compound; symmetry; system; theory; surface formation energy [J/m2]
tetragonal TiCr3NiGe3B2(210) slab; P4mm; -; ML-r2SCAN; 1.73
orthorhombic CsNaPdBi2(130) slab; Cmcm; -; ML-r2SCAN+rVV10; 0.37
Cs3Ag2AuBi2; C2/m; (100) surface; ML-r2SCAN; 0.18
tetragonal Zn2Be11S12(100) slab; I-4m2; -; ML-r2SCAN; 0.66
monoclinic Mg6CSb5(22-1) slab; C2/m; -; ML-r2SCAN; 0.41
orthorhombic ordered Hf1.5Ti1.5Co2O8(010) slab; Fdd2; -; ML-r2SCAN; 1.19
tetragonal NdMn7Ge7Os2Rh7(120) slab; P-4; -; ML-r2SCAN; 1.69
Y4TeSe5; C2/m; (20-1) surface; ML-r2SCAN+rVV10; 0.51